compound, theory, remark, work of separation W_sep [J/m2]
aluminum(100) on a Ca2ZnN2(001) substrate, ML-r²SCAN+rVV10, this method failed a lab check, 1.18
vanadium aluminum carbide (0001) on a lanthanum nitride (100) substrate, ML-r²SCAN+rVV10, this method failed a lab check, 2.45
RbTmS2(10-11) on an erbium oxyselenide (0001) substrate, ML-r²SCAN+rVV10, this method failed a lab check, 0.42
P42/mnm SnO2(110) on Fm-3m TiN(100), ML-r²SCAN+rVV10, this method failed a lab check, 1.75
P63/mmc Zn(10-10) on P42/mnm TiO2(101), ML-r²SCAN+rVV10, this method failed a lab check, 0.77
"Cmcm YGe(001) on P42/mnm SnO2(101), fit 4", ML-r²SCAN+rVV10, this method failed a lab check, 2.53
ditantalum boride (101) on a potassium iodide (100) substrate, ML-r²SCAN+rVV10, this method failed a lab check, 0.71
"ruthenium aluminide (100) on a copper(110) substrate, coincidence cell 4", ML-r²SCAN+rVV10, this method failed a lab check, 4.48
neodymium(0001) on a BiCuS2(001) substrate, ML-r²SCAN+rVV10, this method failed a lab check, 3.06
Cu3Sn(100) on a dinickel boride (110) substrate, ML-r²SCAN+rVV10, this method failed a lab check, 3.52
scandium niobate (010) on an iron trigallide (111) substrate, ML-r²SCAN+rVV10, this method failed a lab check, 1.01
Ru5Si3(010) on a ruthenium(0001) substrate, ML-r²SCAN+rVV10, this method failed a lab check, 5.05
tantalum nitride (11-20) [P-62m] on a rubidium fluoride (100) substrate, ML-r²SCAN+rVV10, this method failed a lab check, 0.35
ZrW2(111) on a VRh3(110) substrate, ML-r²SCAN+rVV10, this method failed a lab check, 6.25
"GST124(0001) on a 4H silicon carbide (0001)A substrate, coincidence cell 2", ML-r²SCAN+rVV10, this method failed a lab check, 1.69
cubic zirconia(111) on a dihafnium sulfide (10-12) substrate, ML-r²SCAN+rVV10, this method failed a lab check, 2.66
pentaniobium trisilicide (110) on a TbZn(110) substrate, ML-r²SCAN+rVV10, this method failed a lab check, 3.16
AuSn(10-10) on a Sr2GeSe4(100) substrate, ML-r²SCAN+rVV10, this method failed a lab check, 0.56
zirconium(10-11) on a barium selenide (100) substrate, ML-r²SCAN+rVV10, this method failed a lab check, 1.15
Ru2B3(10-10) on a magnesium(10-11) substrate, ML-r²SCAN+rVV10, this method failed a lab check, 2.89
Im-3m Ta(110) on I-42d MgSiAs2(100), ML-r²SCAN+rVV10, this method failed a lab check, 2.91
NbAu2(10-10) on a lanthanum disilicate (011) substrate, ML-r²SCAN+rVV10, this method failed a lab check, 1.59
R-3m PtTe(0001) on Fm-3m GeTe(111), ML-r²SCAN+rVV10, this method failed a lab check, 0.43
titanium trisulfide (001) on a ZrCoBi(110) substrate, ML-r²SCAN+rVV10, this method failed a lab check, 1.45
trinickel silicide (110) on a CuPN2(110) substrate, ML-r²SCAN+rVV10, this method failed a lab check, 3.10
R-3 ZnSnF6(01-12) on Pbam Ca2SnO4(101), ML-r²SCAN+rVV10, this method failed a lab check, 1.11
"hafnium carbide (100) on a divanadium carbide (111) substrate, coincidence cell 4", ML-r²SCAN+rVV10, this method failed a lab check, 3.58
Cu2SnTe3(010) on a Sr3As4(110) substrate, ML-r²SCAN+rVV10, this method failed a lab check, 0.73
K3OI(100) on a gallium phosphide (111)B substrate, ML-r²SCAN+rVV10, this method failed a lab check, 1.66
neodymium oxytelluride (103) on a thallium monoselenide (110) substrate, ML-r²SCAN+rVV10, this method failed a lab check, 0.52
Cu2CdGeTe4(001) on a CaZn2As2(0001) substrate, ML-r²SCAN+rVV10, this method failed a lab check, 0.69
Cmcm VB(111) on F-43m ZnS(110), ML-r²SCAN+rVV10, this method failed a lab check, 1.51